Estimates, from a fitted model

For each compound: ML-estimated bulk modulus [GPa]; ML-estimated Debye temperature Θ_D [kelvins]; ML-estimated maximum zone-centre phonon frequency [cm⁻¹]; ML-estimated thermal conductivity κ [W/(m K)]; ML-estimated average atomic volume [Å³]
BaCo1.46Ni0.54P2, 81 343 370 15.7 18.13
Co0.78Fe0.22O, 171 473 490 6.5 9.89
Ga4C, 88 358 630 11.0 16.51
Fe2S11Sb6, 35.9 240 350 1.36 22.2
Au0.17Pd0.83Te2, 63 206 180 13.4 24.4
K2ZnPr2O6, 84 328 630 1.66 15.75
Ba1.99Co0.01FeRuS6, 54 252 420 1.14 22.7
Zr5Al0.44Si2.56, 125 416 390 13.7 19.11
Ti0.13V0.87, 149 380 290 18.1 14.23
GaS0.07O0.93, 108 395 660 8.7 14.74
SiCl, 13.8 232 540 3.81 25.7
NiBi2, 54 158 180 17.7 23.3
Cd2Eu, 38.0 170 140 18.7 27.7
niobium sesquioxide (Nb2O3), 179 504 720 6.0 12.10
La2Se2O, 73 243 380 2.15 24.3
K2NiGe2O6, 67 368 870 2.22 15.12
LuInAg1.98Rh0.02, 87 203 150 33.2 20.0
Sr2C3 (C2/m), 58 299 1800 4.36 19.04
KTbO2, 85 394 460 4.68 16.37
Os2Mn2Cl7, 23.5 169 360 2.42 22.6
Eu3AsPt3O12, 169 337 750 3.90 12.74
ScHSe2 (Pnma), 31.9 224 1500 3.05 21.3
LuAu2Si, 129 195 270 19.8 18.13
Ga6CdBe3BaO14, 126 459 930 4.14 11.70
In3Y2Cr4C3 (C2/c), 121 381 600 9.7 15.19
YbCaSi4As7, 61 288 450 2.62 21.9
Fe2.95Mn0.05Si, 171 494 350 18.2 11.31
La0.96Nd0.04, 27.5 145 130 9.7 37.3
As5Nb4, 126 367 310 5.3 18.45
Ti0.83V0.17, 105 334 280 14.2 16.89
Ce5Ga10Au6, 95 235 210 14.0 20.3
Sb3Ru, 103 269 240 4.72 23.6